Calculated results with some random noise added

[approximate HSE06 hybrid DFT] wurtzite GaN (space group P6₃mc, no. 186), germanium–indium complex (Ge_Ga–In_Ga): binding energy (positive if they attract) (Fermi level at the conduction band's bottom) = 0.05 eV
[approximate HSE06 hybrid DFT] diamond cubic Si, zinc–lithium complex (Zn_Si–Liᵢ): binding energy (positive if they attract) (between neutral defects) = 1.62 eV
[approximate HSE06 hybrid DFT] cubic O₃Y₂ (space group Ia-3, no. 206), silicon–vacancy complex (Si_Y–V_O): binding energy (positive if they attract) (Si_Y(+1) + v_O(+1) → Si_Y–v_O(+2)) = 0.46 eV
[approximate HSE06 hybrid DFT] bixbyite In₂O₃, germanium–molybdenum complex (Ge_In–Mo_In): binding energy (positive if they attract) (between neutral defects) = -1.16 eV
[approximate HSE06 hybrid DFT] 3C-CSi, aluminum–carbon complex (Al_Si–C_Si) (remark: Al_Si(0) may not be converged): binding energy (positive if they attract) (Al_Si(0) + C_Si(0) → Al_Si–C_Si(0)) = 0.29 eV
[approximate HSE06 hybrid DFT] monoclinic HfO₂ (space group P2₁/c, no. 14), barium–vacancy complex (Ba_Hf–V_O): binding energy (positive if they attract) (Ba_Hf(-2) + v_O(-1) → Ba_Hf–v_O(-3)) = 1.11 eV